ML-r²SCAN+rVV10 with HSE06 band edges gives monolayer BiOCl on Pt(100) (remark: this method failed a lab check) an n-SBH of 0.16 eV.

ML-r²SCAN+rVV10 with HSE06 band edges predicts that single-layer HfSe2 in contact with TiN(100) (remark: this method failed a lab check) has an n-SBH of 0.14 eV.

ML-r²SCAN+rVV10 with HSE06 band edges gives single-layer GeS in contact with Nb2CS2 (remark: this method failed a lab check) an n-SBH of 2.15 eV.

ML-r²SCAN+rVV10 with HSE06 band edges predicts that single-layer GaSe in contact with W(100) (remark: this method failed a lab check) has an n-SBH of 1.70 eV.

ML-r²SCAN+rVV10 with HSE06 band edges gives monolayer BiOBr on Rh(111) (remark: this method failed a lab check) an n-SBH of -0.33 eV.

ML-r²SCAN+rVV10 with HSE06 band edges gives single-layer GeSe in contact with RhTe2 (remark: this method failed a lab check) an n-SBH of 1.54 eV.

ML-r²SCAN+rVV10 with HSE06 band edges gives monolayer SnS2 on Al(110) (remark: this method failed a lab check) an n-SBH of 0.89 eV.

ML-r²SCAN+rVV10 with HSE06 band edges predicts that single-layer GaSe in contact with AuIn2(111) (remark: this method failed a lab check) has an n-SBH of 0.77 eV.

ML-r²SCAN+rVV10 with HSE06 band edges gives single-layer SnS in contact with Ru(11-20) (remark: this method failed a lab check) an n-SBH of 0.65 eV.

ML-r²SCAN+rVV10 with HSE06 band edges predicts that single-layer GaTe in contact with ZrSiTe (remark: this method failed a lab check) has an n-SBH of 1.35 eV.

ML-r²SCAN+rVV10 with HSE06 band edges gives monolayer ZrS2 on TiSe2 (remark: this method failed a lab check) an n-SBH of 0.48 eV.

ML-r²SCAN+rVV10 with HSE06 band edges gives single-layer MoSSe (S side down) in contact with Hf(0001) (remark: this method failed a lab check) an n-SBH of 0.80 eV.

ML-r²SCAN+rVV10 with HSE06 band edges predicts that single-layer InSe in contact with Pt(100) (remark: this method failed a lab check) has an n-SBH of 0.64 eV.

ML-r²SCAN+rVV10 with HSE06 band edges gives single-layer GeS in contact with Ti(0001) (remark: this method failed a lab check) an n-SBH of 1.35 eV.

ML-r²SCAN+rVV10 with HSE06 band edges predicts that single-layer PbI2 in contact with Hf(0001) (remark: this method failed a lab check) has an n-SBH of 1.18 eV.

ML-r²SCAN+rVV10 with HSE06 band edges predicts that single-layer PtS2 in contact with HfSiS (remark: this method failed a lab check) has an n-SBH of 0.66 eV.

ML-r²SCAN+rVV10 with HSE06 band edges predicts that single-layer SnS in contact with NbC(100) (remark: this method failed a lab check) has an n-SBH of 0.60 eV.

ML-r²SCAN+rVV10 with HSE06 band edges predicts that single-layer MoSi2N4 in contact with Sn(100) (remark: this method failed a lab check) has an n-SBH of 0.44 eV.

ML-r²SCAN+rVV10 with HSE06 band edges gives single-layer antimonene in contact with Nb(110) (remark: this method failed a lab check) an n-SBH of 0.76 eV.

ML-r²SCAN+rVV10 with HSE06 band edges gives monolayer phosphorene on Cd(0001) (remark: this method failed a lab check) an n-SBH of 0.28 eV.

ML-r²SCAN+rVV10 with HSE06 band edges predicts that single-layer GaS in contact with Mo(110) (remark: this method failed a lab check) has an n-SBH of 0.82 eV.

ML-r²SCAN+rVV10 with HSE06 band edges gives monolayer WSi2N4 on Zn(0001) (remark: this method failed a lab check) an n-SBH of 0.96 eV.

ML-r²SCAN+rVV10 with HSE06 band edges gives monolayer arsenene on IrO2(110) (remark: this method failed a lab check) an n-SBH of 0.66 eV.

ML-r²SCAN+rVV10 with HSE06 band edges predicts that monolayer BiOBr on NiTe2 (remark: this method failed a lab check) has an n-SBH of -0.15 eV.